Calculated results with some random noise added

At the approximate HSE06 level, F substituting for O neighboring Si substituting for Hf (F_O–Si_Hf) in ferroelectric orthorhombic HfO2 (remark: some electrons of F_O–Si_Hf(-2) may be the host's own) shows a binding energy (positive = bound) for (F_O-Si_Hf)′′ formed from F_O× + Si_Hf′′ of 1.17 eV.
According to approximate HSE06, C substituting for Al neighboring Zn substituting for Al (C_Al–Zn_Al) in α-Al2O3 in R-3c has a binding energy (positive = bound) for neutral defects of 4.38 eV.